Estimates from a network trained on simulations for real and hypothetical materials.

1. CeAs6Se2S6 in P-1: ML-DFT-HSE06 predicted band gap 1.56 eV
2. ordered Na₀.₅Li₀.₅NbO₂ in P3̄m1: ML-DFT-HSE06 predicted band gap 2.39 eV
3. NpFO in R-3m: ML-DFT-HSE06 predicted band gap 2.63 eV
4. Li₂CdGe in F4̄3m: ML-DFT-HSE06 predicted band gap 0.20 eV
5. ordered Cs₂Te₀.₅S₀.₅ in P4/mmm: ML-HSE06+D3 predicted band gap 2.62 eV
6. Cs₂Mo₃O₉(SeO₃) in P6₃: ML-DFT-HSE06 predicted band gap 3.96 eV
7. C₁₄H₉Cl₂NO in P2₁: ML-DFT-HSE06 predicted band gap 3.72 eV
8. Ca₂IrGa₂ in C2/c: ML-DFT-HSE06 predicted band gap 0.00 eV
9. SrZnSe₂ in P4̄m2: ML-DFT-HSE06 predicted band gap 1.92 eV
10. Ce₃SiAg₃S₉ in P1: ML-G0W0 with spin-orbit coupling predicted band gap 1.38 eV
11. RbKAgSb in P1: ML-HSE06+D3 predicted band gap 1.72 eV
12. CaCu₃S₄ in Fm3̄m: ML-DFT-HSE06 predicted band gap 0.00 eV